Surrogate-model predictions

With surrogate r2SCAN+rVV10, we obtain for a CaO(100)/GaAsO4(01-12) stack a work of separation of 0.84 J/m².
Calculations on a MoC(11-20)/tetragonal YSi2(103) stack with surrogate r2SCAN+rVV10 yield a work of separation of 3.03 J/m².
Calculations on Fm-3m VN(100) on Pmc21 InGaN2(010) [wurtzite (10-10)] with surrogate r2SCAN+rVV10 (remark: this method failed a lab check: work of separation) yield a work of separation of 1.77 J/m².
With surrogate r2SCAN+rVV10, we obtain for a Zr3AlN(021)/Zn2V2O7(110) stack (remark: this method failed a lab check: work of separation) a work of separation of 3.26 J/m².